Machine-learning estimates, not calculations

monoclinic HfO2, phosphorus on the oxygen site paired with titanium replacing a hafnium atom
functional: ML-predicted HSE06
pair binding energy (P_O(+3) + Ti_Hf(0) → P_O–Ti_Hf(+3)): 1.45 eV